Rough figures, taken from calculations and perturbed at random.

What does approximate HSE06 give for the pairing energy for Fermi energy at the valence band edge (positive = bound) of the (F_S–V_S) defect complex in 2H-MoS₂ (P6₃/mmc, hexagonal) (remark: F_S–v_S(+1) has its parts in two layers)? 0.0 eV.
Based on approximate PBE0, the pairing energy for N_O• + Zr_Al• → (N_O-Zr_Al)•• (positive = bound) for the (N_O–Zr_Al) defect complex in α-Al₂O₃ is estimated at about -0.35 eV.
When the (B_Mg–V_Mg) defect complex in MgO (Fm-3m, cubic) is treated with approximate HSE06, the pairing energy for Fermi energy at mid-gap (positive = bound) is 1.95 eV.
The short answer is that the approximate HSE06 pairing energy for Ge_Si× + Cuᵢ× → (Ge_Si-Cuᵢ)× (positive = bound) for the (Ge_Si–Cuᵢ) defect complex in diamond cubic Si (Fd-3m, cubic) is about -0.01 eV.
For the pairing energy for Si_Hf• + Zr_Hf× → (Si_Hf-Zr_Hf)• (positive = bound) for the (Si_Hf–Zr_Hf) defect complex in ferroelectric orthorhombic HfO₂, the approximate PBE0 value is 0.4 eV.
Here the pairing energy for N_O′ + Si_Hf′′ → (N_O-Si_Hf)′′′ (positive = bound) for the (N_O–Si_Hf) defect complex in hafnon (HfSiO₄) is given by approximate r²SCAN as about 0.06 eV.
